ML-HSE06 with spin–orbit coupling gives the interface of Al0.9375Ga0.0625As0.3125P0.6875 with GaP, pseudomorphic on AlAs0.25P0.75(001) (remark: this method failed a lab check) a conduction-band edge of GaP above that of Al0.9375Ga0.0625As0.3125P0.6875 of 0.34 eV. ML-RPBE predicts that a (221)-oriented tetragonal Ni-Co-Ga compound NiCo2Ga3 surface in P4/mmm has a H adsorption energy (RPBE) of -0.31 eV. ML-r²SCAN gives orthorhombic Mn-Ga-Co-Cu compound MnGa2CoCu4 in Pmmn an unscreened plasma frequency of 4.65 eV. ML-HSE06 predicts that rhombohedral RaRu3O12 (radium ruthenium oxide) in R3c has a predicted band gap E_g of 0.37 eV. ML-r2SCAN+rVV10 predicts that a (001)-oriented tetragonal BaAgTeCl surface in P4/nmm (from the bulk band edges) has a VBM depth below vacuum of 5.16 eV. ML-r2SCAN+rVV10 with HSE06 band edges gives PbI2 monolayer supported on NiSi2(110) (remark: this method failed a lab check) an electron injection barrier of 0.31 eV. ML-r2SCAN+U gives orthorhombic InPO4 in Pnma (remark: without LO-TO splitting) a highest optical phonon frequency at Γ of 1174 cm-1. ML-r²SCAN gives tetragonal ThTcSi (thorium technetium silicide) in P4/nmm an E_f of -0.66 eV/atom. ML-HSE06 predicts that Rb4P2O7 in P63/mmc has a high-frequency relative permittivity of 2.25. ML-r²SCAN gives amorphous SiO2/HfO2 with an oxide layer of 75% Mo and 25% Li (remark: a learned potential made the glass; this method failed a lab check; the HfO2 is largely crystalline) a shift in threshold voltage of -0.570 V. ML-r2SCAN+rVV10 gives the (110) surface of orthorhombic Fr2Ni3Se4 (francium nickel selenide) in Fmmm (from the bulk band edges) a VBM depth below vacuum of 3.97 eV. ML-r²SCAN gives orthorhombic Sr4AlInSi8Pd6 in Cmmm an unscreened plasma frequency of 4.22 eV. ML-r²SCAN gives monoclinic Ba2Sc2Se5 (barium scandium selenide) in C2/m an E_f of -2.10 eV/atom. ML-r²SCAN gives La12Mg3Sc20In9 in R3m a shear modulus G of 30.0 GPa. ML-r²SCAN predicts that a-ZrO2 covered by crystalline Ca3Pt (remark: a learned potential made the glass; this method failed a lab check) has an effective workfunction Φ_eff of 3.50 eV. ML-HSE06 predicts that monoclinic NaClS4·F2S in C2/c has a predicted band gap E_g of 3.41 eV.